Estimates for ideal, clean interfaces

Q: What does ML-r²SCAN+rVV10 give for P3121 IrGe4(0001) on Fm-3m TbTe(100)?
A: The work of interfacial separation is 1.4 J/m2.